Machine-learning estimates, not calculations

Interstitial He (He_i) diffusion in aluminum arsenide (AlAs) (q=0) was studied in ML-estimated DFT-r2SCAN, where its migration barrier equals 0.9 eV.
I on O's site next to N on O's site in cubic Sc2O3 (Ia-3) was studied in ML-predicted DFT-HSE06, where its binding energy for I_O′ + N_O′ → (I_O–N_O)′′ (positive if bound) equals 0.11 eV.
The (Se_O + Si_Al) complex in α-alumina was studied in ML-estimated DFT-HSE06, where its binding energy for neutral defects (positive if bound) equals 0.8 eV.
Interstitial Ga (Ga_i) diffusion in diamond-cubic carbon (Fd-3m) (q=-1) was studied in ML-DFT-r2SCAN, where its migration barrier equals 4.39 eV.